Estimates, from a fitted model

For each compound: ML-estimated melting temperature [K]; ML-estimated enthalpy of formation from the elements [eV/at.]; ML-estimated average atomic volume [Å³/atom]; ML-estimated total thermal conductivity [W/(m K)]; ML-estimated bulk modulus [GPa]
CoRh2Sn | 1500, -0.32, 14.4, 38.0, 206
elemental fluorine | 78, -0.22, 15.2, 2.33, 4.01
Mg2S8Te9Yb6Zn6 | 1400, -1.3, 26, 1.29, 48.2
Ti0.97V0.03O2 | 2000, -3.2, 10.7, 6.5, 208
BaN2Zn2 | 1500, -0.46, 15.4, 3.63, 90
Si0.45Sn0.55O2 | 1900, -2.4, 11.1, 24.2, 182
Ga2Mn (P6/mmm) | 1100, -0.18, 15.8, 12.0, 78
MnNa2S6Si2 | 1000, -1.1, 22, 1.55, 31.9